* GeMg₂S₃ in P3̄m1: ML-HSEsol ion-clamped dielectric constant 7.73
* La2Lu2Ni3Pt6 in P-31m: ML-r2SCAN, from the Fermi surface average Drude plasma frequency 2.83 eV
* HgLa₂NaO₆ in P2₁/c: ML-HSE06 estimated VBM–CBM gap 1.09 eV
* BaSn₀.₂₅Ti₀.₇₅O₃/K₀.₅Ag₀.₅NbO₃ interface (substrate: LaAl₀.₅In₀.₅O₃(001)): an ML model of a dielectric-dependent hybrid with spin–orbit coupling (remark: this method failed a lab check) CBM of K₀.₅Ag₀.₅NbO₃ relative to BaSn₀.₂₅Ti₀.₇₅O₃ -0.45 eV